ML estimates for real and hypothetical materials

We ran ML-DFT-HSE06 on the strontium copper ruthenium oxide Sr₂CuRuO₆ (#127) and found that its predicted VBM–CBM gap is 0.00 eV.
When ScCu on ZnS(001) is calculated with ML-r²SCAN with HSE06 band edges (remark: this method failed a lab check), the n-type SBH is 0.88 eV.